## GaSc<sub>5</sub>Sn<sub>3</sub> (Cm)
ML-r2SCAN results
solar absorptance of an opaque sample: 48 %

## Al<sub>6</sub>Au<sub>9</sub>CuY<sub>4</sub> (Cm)
ML-r2SCAN results
volume per atom: 19 Å³/atom

## Ag<sub>2</sub>BaGeSeTe<sub>3</sub> (P1)
ML-HSE06 results
refractive index anisotropy (Δn): 0.32

## sodium aluminum molybdate (NaAlMo<sub>2</sub>O<sub>8</sub>) (P-1)
ML-r²SCAN shifted to the HSE06 gap results
refractive index n (λ → ∞): 1.9

## C<sub>28</sub>H<sub>40</sub>S<sub>2</sub> (P-1)
ML-r²SCAN+rVV10 shifted to the HSE06 gap results
refractive index n (λ → ∞): 1.8

## Co<sub>4</sub>Hf<sub>4</sub>Zr (I4/m)
ML-r2SCAN results
⟨ε<sub>2</sub>^inter⟩ (800–2500 nm): 39

## K<sub>2</sub>NaP (R3m)
ML-r2SCAN results
elastic modulus: 24 GPa

## KTlBeF6 (P21/m)
ML-PBEsol+U results
position of the strongest infrared absorption band: 831 cm⁻¹

## MgNOTa (P6<sub>3</sub>mc)
ML-r²SCAN shifted to the HSE06 gap results
long-wavelength Δn: 0.7

## AgAsO (P2<sub>1</sub>/c)
ML-r2SCAN results
highest infrared-active longitudinal optical mode frequency: 704 cm⁻¹

## Ca<sub>8</sub>Ga<sub>2</sub>In (Immm)
ML-r2SCAN results
solar absorptance of an opaque sample: 44 %

## AlLu<sub>2</sub>O<sub>6</sub>Y (R-3)
ML-r2SCAN results
m* of holes parallel to the (001) plane: 2.2 mₑ

## Al<sub>2</sub>Ca<sub>2</sub>Ge<sub>6</sub>Nb<sub>3</sub>Ti (C2/m)
ML-r2SCAN results
R at the reflectance dip: 45 %

## BaLaYZrO6 (R3)
ML-r2SCAN results
volumetric mass density: 6.0 g cm⁻³

## SrPd2AuSn (P4/nmm)
ML-r2SCAN results
ω<sub>p</sub>,min: 4.0 eV

## GeLa<sub>6</sub>Sb<sub>2</sub>Te<sub>3</sub> (C2/m)
ML-r²SCAN+rVV10 results
elastic constant C<sub>11</sub>: 112 GPa

## LaMnNbReGe5 (P63/mmc)
ML-r2SCAN results
largest gap in the phonon spectrum: 5 cm⁻¹

## I41/a CaMoO4(001) on I41/amd LuVO4(110)
ML-r²SCAN+rVV10 results
smallest cross-interface atomic separation: 2.3 Å

## SrMn2N2 (P-3m1)
ML-r2SCAN results
elastic modulus: 173 GPa

## Ag<sub>40</sub>Se<sub>12</sub>Sn<sub>4</sub>Te<sub>18</sub>Ti<sub>3</sub> (I-42m)
ML-r2SCAN results
Poisson coefficient: 0.39

## O<sub>4</sub>STi (Pnma)
ML-r²SCAN+U and HSE06 results
normal-incidence reflectance below the band gap: 0.10

## C<sub>11</sub>H<sub>12</sub>CoMg<sub>2</sub>O<sub>4</sub> (P-1)
ML-r²SCAN+rVV10 shifted to the HSE06 gap results
direct absorption onset at α = 10 μm⁻¹: 4.1 eV

## CrO<sub>6</sub>PbV (P-31c)
ML-r²SCAN+U results
gap to the next-higher conduction band in the same spin channel: 0.1 eV

## La7Te5S5 (Pmma)
ML-r2SCAN results
volumetric mass density: 5.7 g cm⁻³